Neural-network predictions for possibly hypothetical materials:

[ML-r2SCAN+rVV10 shifted to the HSE06 gap] cubic Rb₂NaCuBr₆ in Fm3̄m, cubic: refractive index at long wavelengths = 2.77
[ML-r2SCAN+rVV10 shifted to the HSE06 gap] In7SbSe20 in Cm: refractive index at long wavelengths = 2.97